| Formula | Space group | Case | Theory | Remark | Result |
|---|---|---|---|---|---|
| WIn6O12 | R-3 | Mg incorporated on the In sublattice | ML-DD-RSH-CAM | further charges may be stable | (-/0) defect level above the top of the valence band 1.98 eV |
| Hg2Cd2ZnS5 | I-4m2 | - | ML-HSE06 | - | predicted bandgap 1.39 eV |
| CdMgTeSe(11-20) slab | R3m | - | ML-r²SCAN+rVV10 | - | IP 5.66 eV |
| KNa11BiNb3O16 | P1 | neutral O vacancy, O-rich | ML-r²SCAN | - | formation enthalpy 1.98 eV |